Estimates for ideal, clean interfaces

ML-predicted r²SCAN+rVV10 run on P213 CoSi(100) on Pm-3m CoAl(100) finished: work of separation = 4.93 J/m²
ML-predicted r²SCAN+rVV10 run on cubic GeTe(110) on a hexagonal InN(11-20) substrate finished: work of separation = 1.06 J/m²
ML-predicted r²SCAN+rVV10 run on orthorhombic YGe3(010) on a tetragonal YSi2(101) substrate finished: work of separation = 2.17 J/m²
ML-predicted r²SCAN+rVV10 run on Pnma PdGe(101) on Im-3m Li(100) finished: work of separation = 2.06 J/m²
ML-predicted r²SCAN+rVV10 run on hexagonal Lu(10-11) on a hexagonal TiB2(10-11) substrate finished: work of separation = 3.41 J/m²
ML-predicted r²SCAN+rVV10 run on orthorhombic TiGe2(010) on an orthorhombic BaI2(001) substrate (remark: this method failed a lab check: work of separation) finished: work of separation = 0.62 J/m²
ML-predicted r²SCAN+rVV10 run on cubic Ba3SnO(111) on a monoclinic PbTi3O7(001) substrate (remark: this method failed a lab check: work of separation) finished: work of separation = 1.92 J/m²
ML-predicted r²SCAN+rVV10 run on orthorhombic Co2Si(001) on a cubic HfRu(100) substrate finished: work of separation = 4.78 J/m²
ML-predicted r²SCAN+rVV10 run on hexagonal LaZn5(0001) on a monoclinic Nb2O5(100) substrate (remark: this method failed a lab check: work of separation) finished: work of separation = 1.46 J/m²
ML-predicted r²SCAN+rVV10 run on trigonal PtSe2(0001) on a tetragonal CuMnAs(100) substrate finished: work of separation = 1.09 J/m²
ML-predicted r²SCAN+rVV10 run on orthorhombic CaSnO3(010) on a tetragonal SrHCl(001) substrate finished: work of separation = 0.84 J/m²